# Values estimated by a neural network (not calculations)

1. triclinic CuC3NH4Cl (P-1): ML-r2SCAN+rVV10 density ρ 2.45 g/cm^3
2. hexagonal Ti5W4Al2B4C5 (P6_3/mmc): ML-r2SCAN density ρ 8.63 g/cm^3
3. ScZr2MnCu2Ga3 (Cm): ML-r2SCAN density ρ 6.86 g/cm^3
4. Cs6CdSnSb4 (P21/m): ML-r2SCAN density ρ 4.38 g/cm^3
5. tetragonal Al3Si (P4_2/n): ML-r2SCAN density ρ 2.66 g/cm^3
6. monoclinic Ba6BiO2 (C2/m): ML-r2SCAN+rVV10 density ρ 4.51 g/cm^3
7. CaMgTaFeO6 (C2/c): ML-r2SCAN+U density ρ 5.69 g/cm^3
8. BaAlF5 (C2/c): ML-r2SCAN density ρ 4.06 g/cm^3
9. SrAg5As2O10 (P312): ML-r2SCAN density ρ 6.11 g/cm^3
10. tetragonal LaTlO2Te (I4mm): ML-r2SCAN density ρ 7.66 g/cm^3
11. hexagonal Ba7Lu6Ge2H2O19 (P6_3mc): ML-r2SCAN density ρ 7.30 g/cm^3
12. triclinic ordered Cs0.5Li0.5PbCl3 (P1): ML-r2SCAN+rVV10 density ρ 4.15 g/cm^3